Calculated results with some random noise added

| Compound | Symmetry | Case | Functional | Remark | Result |
|---|---|---|---|---|---|
| hexagonal GeO2 | - | complex of a Ge vacancy and a missing O atom | approximate HSE06 | the host may rearrange around v_Ge–v_O(0); v_Ge–v_O(0) may not be converged; v_Ge–v_O can rearrange into a lower defect; v_Ge can rearrange into a lower defect | binding energy (positive if they attract) (v_Ge(0) + v_O(0) → v_Ge–v_O(0)) 4.36 eV |
| hafnon, HfSiO4 | - | N_O substitution paired with a Ti atom occupying a Hf site | approximate HSE06 | - | charge-neutral pair binding energy 0.59 eV |
| monoclinic ZrO2 | - | titanium substituting for zirconium beside substitutional gallium on the zirconium sublattice | approximate HSE06 | - | charge-neutral pair binding energy 0.5 eV |
| zinc-blende InP | F-43m | Be_In-Mg_In pair | approximate HSE06 | - | energy released by the reaction Be_In(-1) + Mg_In(-1) + 2 h⁺ → Be_In–Mg_In(0) 0.6 eV |
| zinc-blende SiGe | - | nearest-neighbour pair of B occupying one Si site and Ga substituting for Si, an ordered alloy | approximate HSE06 | B_Si–Ga_Si(-2) can rearrange into a lower defect; B_Si(-1) can rearrange into a lower defect | binding energy when E_F lies at the valence band's top 0.04 eV |
| monoclinic HfO2 | P21/c | Nb atom occupying a Hf site paired with a vacant O site | approximate HSE06 | - | energy lowering upon pairing, Nb_Hf(0) + v_O(+1) → Nb_Hf–v_O(+1) 0.21 eV |
| wurtzite ZnO | - | Ga_Zn-Li_Zn pair | approximate HSE06 | a level of Li_Zn(0) may be missing; Li_Zn probably holds its hole too weakly here | binding energy (positive if they attract) (between neutral defects) 2.86 eV |
| 2H-WSe2 | P63/mmc | Re_W substitutional defect next to P substituting for Se | approximate HSE06 | the donor level of Re_W is probably too deep | binding energy with pair and constituents neutral 1.45 eV |
| h-BN | P63/mmc | C in place of one B atom paired with an O_N substitution | approximate HSE06 | - | pair binding energy (C_B(-1) + O_N(-1) → C_B–O_N(-2)) 1.79 eV |
| α-Al2O3 | - | nearest-neighbor pair of Ga at an Al site and Ga in place of one Al atom | approximate HSE06 | - | complex binding energy for total charge +1 0.11 eV |
| β-Si3N4 | - | C_N substitutional defect immediately neighbouring P on the Si sublattice | approximate HSE06 | - | binding energy (positive if they attract) (Fermi level at the valence band's top) -0.11 eV |
| 3C-SiC | - | B_C-B_C pair | approximate HSE06 | - | fixed-charge binding energy for B_C(-1) + B_C(0) → B_C–B_C(-1) 0.58 eV |